ML-r2SCAN+rVV10 with HSE06 band edges gives a Pb(001)/ZnF2(110) (rutile type) stack an electron barrier of 0.67 eV. ML-r2SCAN+rVV10 with HSE06 band edges predicts that V(110) on BaWO4(101) (scheelite structure) has an electron barrier of 1.13 eV. ML-r2SCAN+rVV10 with HSE06 band edges predicts that a CuAu(101)/Al2O3(11−20) (corundum structure) stack has an electron barrier of 3.50 eV. ML-r2SCAN+rVV10 with HSE06 band edges predicts that a Cu(111)/InTaO4(010) (wolframite type) stack has an electron barrier of 1.98 eV. ML-r2SCAN+rVV10 with HSE06 band edges predicts that a Pd(001)/Li3PO4(110) (lithiophosphate type) stack has an electron barrier of 5.02 eV. ML-r2SCAN+rVV10 with HSE06 band edges gives Zn(0001) on GaPO4(01−12) (berlinite structure) an electron barrier of 2.13 eV. ML-r2SCAN+rVV10 with HSE06 band edges predicts that a CuZn(110)/MgO(110) (rock salt type) stack has an electron barrier of 3.05 eV. ML-r2SCAN+rVV10 with HSE06 band edges gives a Pd(001)/LiNbO3(11−20) (lithium niobate type) stack an electron barrier of 1.37 eV. ML-r2SCAN+rVV10 with HSE06 band edges predicts that CuAu(101) on MgF2(100) (rutile structure) has an electron barrier of 2.98 eV. ML-r2SCAN+rVV10 with HSE06 band edges predicts that Fe(110) on SnO2(110) (rutile structure) has an electron barrier of -0.28 eV. ML-r2SCAN+rVV10 with HSE06 band edges gives a W(110)/LaAlO3(11−20) (rhombohedral perovskite type) stack an electron barrier of 1.37 eV. ML-r2SCAN+rVV10 with HSE06 band edges predicts that a Nb(110)/MgWO4(010) (wolframite type) stack has an electron barrier of 0.51 eV. ML-r2SCAN+rVV10 with HSE06 band edges gives an AgMg(110)/BaSO4(100) (baryte type) stack an electron barrier of 2.41 eV. ML-r2SCAN+rVV10 with HSE06 band edges predicts that Co(0001) on CaMoO4(112) (scheelite structure) has an electron barrier of 0.75 eV. ML-r2SCAN+rVV10 with HSE06 band edges gives a Li(110)/Li2SiO3(100) (lithium metasilicate type) stack an electron barrier of 1.36 eV. ML-r2SCAN+rVV10 with HSE06 band edges predicts that a Pb(001)/Ta3N5(011) (pseudobrookite type) stack has an electron barrier of 0.00 eV. ML-r2SCAN+rVV10 with HSE06 band edges gives a Ru(0001)/AlPO4(10−12) (berlinite type) stack an electron barrier of 2.88 eV. ML-r2SCAN+rVV10 with HSE06 band edges gives a Zn(0001)/PbWO4(101) (scheelite type) stack an electron barrier of 1.79 eV. ML-r2SCAN+rVV10 with HSE06 band edges gives Pd(111) on LiAlO2(100) (γ-LiAlO2 structure) an electron barrier of 2.93 eV. ML-r2SCAN+rVV10 with HSE06 band edges gives a Tl(0001)/PbWO4(101) (scheelite type) stack an electron barrier of 1.55 eV. ML-r2SCAN+rVV10 with HSE06 band edges gives a Cd(0001)/HfO2(−111) (baddeleyite structure) stack an electron barrier of 1.50 eV. ML-r2SCAN+rVV10 with HSE06 band edges gives a Na(110)/Ta2O5(100) (B-type pentoxide type) stack an electron barrier of 0.26 eV. ML-r2SCAN+rVV10 with HSE06 band edges gives a Bi(0001)/Mg2SiO4(100) (olivine type) stack an electron barrier of 4.04 eV. ML-r2SCAN+rVV10 with HSE06 band edges predicts that CuZn(110) on MgWO4(−111) (wolframite structure) has an electron barrier of 0.72 eV. ML-r2SCAN+rVV10 with HSE06 band edges gives Ta(110) on CuAlO2(01−12) (delafossite structure) an electron barrier of 1.77 eV. ML-r2SCAN+rVV10 with HSE06 band edges predicts that a Ce(001)/Y2O3(110) (bixbyite type) stack has an electron barrier of 1.19 eV. ML-r2SCAN+rVV10 with HSE06 band edges predicts that TiAl(101) on TeO2(101) (paratellurite structure) has an electron barrier of 1.56 eV. ML-r2SCAN+rVV10 with HSE06 band edges gives an Al(111)/CeO2(110) (fluorite type) stack an electron barrier of 0.69 eV. ML-r2SCAN+rVV10 with HSE06 band edges predicts that a Zn(0001)/Al2O3(0001) (corundum structure) stack has an electron barrier of 4.88 eV. ML-r2SCAN+rVV10 with HSE06 band edges predicts that a Ru(0001)/Ca-terminated CaTiO3(010) (orthorhombic perovskite type) stack has an electron barrier of 1.05 eV. ML-r2SCAN+rVV10 with HSE06 band edges gives Al(001) on WO3(010) (monoclinic tungsten trioxide structure) an electron barrier of -0.13 eV. ML-r2SCAN+rVV10 with HSE06 band edges gives a Cu(111)/ThO2(110) (fluorite type) stack an electron barrier of 3.35 eV.